Task: estimate the ML-r2SCAN result for triclinic CsBa₃Ru₃ClO₁₄ (space group P1̄, triclinic).
Answer: E_f -1.69 eV atom⁻¹

Q: What does ML-r²SCAN on a learned potential's paths give for migration of the O vacancy in hexagonal CaO (space group P6₃mc, hexagonal) (ion charge: -2, path: the easiest)?
A: The migration barrier E_m is 1.26 eV.

Task: estimate the ML-PBEsol result for tetragonal Hf₅Zr₄N₁₀ (space group I4/m, tetragonal).
Answer: electrical resistivity at 300 K 16.7 uOhm cm

Task: estimate the ML-r2SCAN result for the ZrGa/AlP(001) metal-semiconductor junction.
Answer: energy per unit interface area 0.16 J/m²

Q: What does ML-r2SCAN give for the (0001) facet of trigonal Bi₄HgSe₃ (space group P3̄m1, trigonal)?
A: The work function Φ is 4.75 eV.

Task: estimate the ML-r2SCAN result for MoN on Si(110).
Answer: energy per unit interface area -3.06 J/m²

Task: estimate the ML-r2SCAN result for the (101) facet of triclinic CdSO₄ (space group P1̄, triclinic).
Answer: surface formation energy 0.40 J/m²

Q: What does ML-r²SCAN on a learned potential's paths give for migration of the Pb vacancy in orthorhombic Pb₂Ga₂O₅ (space group Ima2, orthorhombic) (ion charge: 2, path: the easiest)?
A: The migration barrier E_m is 1.82 eV.

Task: estimate the ML-r²SCAN+rVV10 result for the (112) facet of orthorhombic KLuMnS₃ (space group Cmcm, orthorhombic) (from the bulk band edges).
Answer: ionization potential (IP) 4.97 eV

Q: What does ML-r2SCAN give for Ag with Sr in solid solution (600 K)?
A: The GB segregation free energy is -0.90 eV.

Q: What does ML-r²SCAN+rVV10 give for amorphous In57Mg17Ga16Sn10 oxide (remark: a learned potential made the glass)?
A: The E is 115 GPa.

Task: estimate the ML-HSE06 result for AgPdC4S2N4 (space group I-4).
Answer: estimated E_gap 1.65 eV

Q: What does an ML model of a learned potential give for amorphous Si₁₂As₁₀Te₅₇Se₂₁ (at.%)?
A: The density (d) is 4.80 g cm⁻³.

Q: What does ML-r²SCAN+rVV10 give for W(110) on LaScO3(100) (orthorhombic perovskite structure) (remark: this method failed a lab check)?
A: The interface separation energy is 2.02 J/m².

Task: estimate the ML-r²SCAN+rVV10 result for amorphous SiO₂–La₂O₃ (88.3 mol% SiO₂, 11.7 mol% La₂O₃) (remark: a learned potential made the glass).
Answer: E 65 GPa

Q: What does ML-r2SCAN give for the (010) facet of orthorhombic Ba₃MgO₄ (space group Pmc2₁, orthorhombic)?
A: The ionization potential (IP) is 2.98 eV.